ML-DFT-r2SCAN predicts that the (01-13) face of Ni3Rh4Ge2 [P-3m1] has a N adsorption energy (r2SCAN) of -0.4 eV.

an ML model of the study of adsorption in HSE06 (starting from r2SCAN's structures) predicts that the (1 3 1) face of Hf6N5 [C2/m] has a HSE06 adsorption energy of H of -0.6 eV.

ML-DFT-r2SCAN predicts that the (1 0 0) face of MgSc2BIr6Ru [Cmmm] has an energy of adsorption of COOH (r²SCAN meta-GGA) of -2.3 eV.

ML-RPBE predicts that the (1 1 0) face of FeCr2B [Pnma] has an E_ads(C) from RPBE of 0.9 eV.

an ML model of the study of adsorption in HSE06 (starting from r2SCAN+rVV10's structures) predicts that the (0 1 0) face of Ag2SnTe3 [Imm2] has a HSE06 adsorption energy of O of 2.1 eV.

an ML model of the study of adsorption in HSE06+D4 (starting from r2SCAN's structures) predicts that the (1 1 2) face of Sc5Pt4In [P4/mmm] has a H adsorption energy (HSE06+D4) of -0.8 eV.

ML-DFT-r2SCAN predicts that the (1 0 3) face of Co4IrPt4 [I4/mmm] has an O adsorption energy (r2SCAN) of 0.0 eV.

ML-DFT-r2SCAN gives the (2 2 1) face of Pt3Zn2O [P4132] an energy of adsorption of NH3 (r²SCAN meta-GGA) of -1.3 eV.